Estimated by a model fitted to DFT

α-Al2O3, Sc-on-Al substitution immediately neighbouring Ca substituting for Al / ML-estimated HSE06 / complex binding energy, Ca_Al(+2) + Sc_Al(0) → Ca_Al–Sc_Al(+2): 0.24 eV
crystalline InGaZnO4, with Ga and Zn ordered in rows, Na on Zn's site next to Si on Zn's site / ML-HSE06 / binding energy of the neutral pair: 3.48 eV